Sc₁₂RhIn₃ (P4/mmm) was studied in ML-r2SCAN, where its lowest plasma frequency equals 1.60 eV. Within ML-r2SCAN, Zr2Al7ZnAg9 (P3m1) is found to have a lowest plasma frequency of 3.11 eV. Sc9Co11As2P12 (I-42m) was studied in ML-r2SCAN, where its lowest plasma frequency equals 1.54 eV. Within ML-r2SCAN, Rb6Al2Pd (P-31m) is found to have a lowest plasma frequency of 1.68 eV. Hf₄PN₂ (Cmcm) was studied in ML-r2SCAN, where its lowest plasma frequency equals 2.65 eV. Hf3ON (I4/mmm) was studied in ML-r2SCAN, where its lowest plasma frequency equals 3.78 eV. Ba₃Cu₂Ir₂As₄ (P-3m1) was studied in ML-r2SCAN+rVV10, where its lowest plasma frequency equals 0.74 eV. Within ML-r2SCAN, Nb₂As (Pnma) is found to have a lowest plasma frequency of 3.56 eV. Within ML-r2SCAN, Pt₂YC₆ (C2/m) is found to have a lowest plasma frequency of 2.96 eV. Within ML-r2SCAN, TiCo₂Al₃ (P4/mmm) is found to have a lowest plasma frequency of 2.75 eV. Within ML-r2SCAN, Y₂AgGa₂ (C2/m) is found to have a lowest plasma frequency of 2.17 eV. Ba4Sr2Mn3Te3Se15 (R-3m) was studied in ML-r2SCAN+rVV10, where its lowest plasma frequency equals 0.31 eV. Within ML-r2SCAN, Mn₅Ga (Cmmm) is found to have a lowest plasma frequency of 2.96 eV. Within ML-r2SCAN+rVV10, Lu₄Sb₂AsSe (P2/m) is found to have a lowest plasma frequency of 3.75 eV. NiCu₂Ca₄ (C2/m) was studied in ML-r2SCAN, where its lowest plasma frequency equals 2.96 eV. Ca₄WRh₃ (I4/mmm) was studied in ML-r2SCAN, where its lowest plasma frequency equals 2.57 eV. TiMnSe₄ (P2₁/c) was studied in ML-r2SCAN, where its lowest plasma frequency equals 1.05 eV. Ca₃PdAg₃ (C2/m) was studied in ML-r2SCAN, where its lowest plasma frequency equals 3.44 eV. Within ML-r2SCAN, VRh4Ga3 (P4/mmm) is found to have a lowest plasma frequency of 2.42 eV. Within ML-r2SCAN, Hf₄MgSc₄Ta₄Ag (R-3m) is found to have a lowest plasma frequency of 1.98 eV. Within ML-r2SCAN, Pt3Cu2Al2 (I4/mmm) is found to have a lowest plasma frequency of 5.32 eV. Mn₃Zn₅ (Cmmm) was studied in ML-r2SCAN, where its lowest plasma frequency equals 3.78 eV. Within ML-r2SCAN, YMg₄ZrIn₄ (I-42m) is found to have a lowest plasma frequency of 2.95 eV. Within ML-r2SCAN, Ca3Nb2Sn3RuPt3 (P-6m2) is found to have a lowest plasma frequency of 1.45 eV.